Surrogate-model predictions

[estimated HSE06] monoclinic HfO2 (P21/c), Al on Hf's site next to interstitial Cr: pairing energy for (Al_Hf-Cr_i) (q = +3) from Al_Hf (q = -1) + Cr_i (q = +4) (positive means attraction) = 2.36 eV
[estimated r2SCAN] 3C-SiC, vacancy-mediated vanadium diffusion on the silicon sublattice, q = 0: migration barrier = 5.14 eV
[ML-predicted HSE06] monoclinic ZrO2, (Al_Zr + W_Zr) complex: pairing energy for (Al_Zr-W_Zr) (q = -1) from Al_Zr (q = -1) + W_Zr (q = 0) (positive means attraction) = 0.11 eV
[estimated HSE06] corundum (Al2O3), (Cu_i + O_i) complex: pairing energy for (Cu_i-O_i) (q = +1) from Cu_i (q = +1) + O_i (q = 0) (positive means attraction) = 0.6 eV